Neural-network predictions for known or invented materials.

RbSrYF6 (F-43m) by ML-r2SCAN shifted to the HSE06 gap → optical constant n at 589 nm 1.5